Machine-learning estimates for possibly hypothetical materials (not calculations):

ML-r2SCAN and HSE06 run on GaMgGd3S7 (P63) finished: static dielectric constant = 15.6
ML-r²SCAN run on GeHSeN3 (P212121) finished: static dielectric constant = 6.7
ML-r2SCANh run on HgNa2SiS2Se2 (Fmm2) finished: static dielectric constant = 12.6
ML-r²SCAN run on Bi3In3Ta3Ba4F35 (P-1) finished: static dielectric constant = 17.7
ML-r2SCAN and r2SCAN+rVV10 run on Be8Zn6Cd2Hg4Te5S15 (P1) finished: static dielectric constant = 10.8
ML-r2SCANh run on RbGeIO6 (C2) finished: static dielectric constant = 6.9
ML-r2SCAN and r2SCAN+rVV10 run on CdMg2S3 (Cmc21) finished: static dielectric constant = 7.0
ML-r2SCAN and r2SCAN+rVV10 run on ZnAl2Te4 (zinc aluminum telluride) (P2) finished: static dielectric constant = 9.7
ML-r2SCAN+U and PBEsol+U run on Ca3V2Ge3O12 (P-1) finished: static dielectric constant = 12.3
ML-r2SCAN+U, with HSE06's ε∞ run on Cu2Si2GeO8 (C2/m) finished: static dielectric constant = 6.7
ML-HSEsol run on Sm3NaGeS7 (P63) finished: static dielectric constant = 14.7
ML-r²SCAN run on Zr2Ba4C3O14 (P21/c) finished: static dielectric constant = 15.2
ML-r2SCAN+U and HSE06 run on MnBaP2O7 (P21/c) finished: static dielectric constant = 8.2
ML-r2SCAN+U, with HSE06's ε∞ run on MnCoIO6 (P-31c) finished: static dielectric constant = 10.9
ML-r²SCAN run on ZnRaF4 (I41/a) finished: static dielectric constant = 10.8
ML-r2SCANh run on Sr2Cs3Br7 (I4/mmm) finished: static dielectric constant = 8.0
ML-HSE run on GaZnSbTe (Pmn21) finished: static dielectric constant = 12.1
ML-r2SCAN and r2SCAN+rVV10 run on Mo2Zn2HfO9 (C2/c) finished: static dielectric constant = 24.6
ML-r²SCAN run on LuYNa2O2S2 (P4mm) finished: static dielectric constant = 14.9
ML-HSE06+D3 run on InSCl (R3m) finished: static dielectric constant = 9.4
ML-r²SCAN run on HfPdS2 (P21/m) finished: static dielectric constant = 19.8
ML-r²SCAN run on Cs5Cu3Ag2W5S15 (P3121) finished: static dielectric constant = 7.1
ML-r²SCAN run on AlBaSe2F (P4/mmm) finished: static dielectric constant = 18.8
ML-r²SCAN run on RbHMg2O3 (P42/mnm) finished: static dielectric constant = 7.7